Estimates from a network trained on simulations for real and hypothetical materials (not first-principles results):

| crystal | symmetry | theory | predicted E_gap [eV] |
|---|---|---|---|
| K₄Rb₄CdAs₂HBr₁₇ | P1̄, #2 | ML-HSE06 | 2.77 |